Surrogate-model predictions

wurtzite zinc(II) oxide, boron replacing zinc complexed with arsenic replacing zinc by ML-HSE → binding energy (positive if they attract) (between neutral defects) 0 eV